Surrogate-model predictions

tetragonal YB$_{4}$(110) deposited on cubic Co$_{2}$MnSi(111) / ML-estimated r2SCAN+rVV10 / work of separation (WoS): 4.14 J m-2
Pt$_{3}$Sn(111) on a Nb$_{2}$C(01$\bar{1}$1) substrate / ML-estimated r2SCAN+rVV10 (remark: this method has passed no lab check, and failed one on pairs that react) / interfacial cleavage energy: 3.46 J m-2
R-3m NaN3(01-12) on I41/a SrWO4(001) / ML-estimated r2SCAN+rVV10 / work of separation (WoS): 0.5 J m-2
cubic NiO(100) deposited on cubic RbAu(110) / ML-estimated r2SCAN+rVV10 / work of separation (WoS): 0.63 J m-2